Properties predicted by machine learning for real and hypothetical materials (not calculations):

With ML-r2SCAN+rVV10, we obtain for the (0 1 1) face of monoclinic Ti(ZrS3)2 (space group P21/c) a surface energy of 0.46 J/m2. With ML-r2SCAN+rVV10, we obtain for the (10-11) face of trigonal Zn2TiTe4 (space group P3) a surface energy of 0.39 J/m2. Calculations on the (110) surface of As3PPt3 (space group C2/m) with ML-r2SCAN+rVV10 yield a surface energy of 1.21 J/m2. Calculations on the (100) surface of Zr3WMn8 (space group P-421m) with ML-PBEsol yield a surface energy of 2.94 J/m2. With ML-r2SCAN+rVV10, we obtain for the (10-11) surface of Pt2BiSb (space group P-6m2) a surface energy of 0.98 J/m2. Calculations on the (110) surface of Zn2CdSeS2 (space group Cmc21) with ML-r2SCAN+rVV10 yield a surface energy of 0.52 J/m2. With ML-r2SCAN+rVV10, we obtain for the (1 0 2) face of monoclinic As6P2O5F8 (space group P21/c) a surface energy of 0.16 J/m2. With ML-r2SCAN, we obtain for the (1 0 -1) face of monoclinic LiSiIn4 (space group C2/m) a surface energy of 0.41 J/m2.